Estimates for ideal, clean interfaces

formula  method  ideal work of separation [J/m²]
1:2 ordered perovskite Ba3MgNb2O9 (11-20)/cubic MgTe2 (110)  estimated r²SCAN+rVV10  0.79
I4/mcm SrS2(112) on I-42m Cu2CdSnTe4(001)  estimated r²SCAN+rVV10  0.57